{"formula": "Pnma SrSnO3(010) on Fm-3m Cu(100)", "xc": "ML-r2SCAN+rVV10", "remark": "this method failed a lab check", "work of separation W_sep [J/m^2]": 1.89}
{"formula": "Sc2Pd3Ga", "sg": "P-3m1, No. 164", "xc": "ML-r2SCAN", "enthalpy of formation [eV per atom]": -0.89}
{"formula": "YZr3Au4", "sg": "R-3m, No. 166", "xc": "ML-r2SCAN", "unscreened plasma frequency [eV]": 3.41}
{"formula": "CdH25C25I2N3", "sg": "P-4, No. 81", "xc": "ML-r2SCAN", "high-frequency dielectric constant ε∞ (r2SCAN)": 2.94}
{"formula": "ErH2 on GaN(000-1)", "xc": "ML-r2SCAN with HSE06 band edges", "remark": "this method failed a lab check; 4f levels left out", "Schottky barrier height for electrons [eV]": 0.31}
{"formula": "indium arsenide (001) with a VPt2 overlayer", "xc": "ML-r2SCAN with HSE06 band edges", "remark": "this method failed a lab check", "Schottky barrier height for electrons [eV]": -0.27}
{"formula": "amorphous aluminum silicon strontium oxide (Al0.61Si0.25Sr0.14O1.555)", "xc": "ML-HSE06", "remark": "a learned potential made the glass", "predicted electronic band gap taking tail states into account [eV]": 5.34}
{"formula": "Pd2RhTe6", "sg": "P-31m, No. 162", "xc": "ML-r2SCAN+rVV10", "predicted band gap [eV]": 0.00}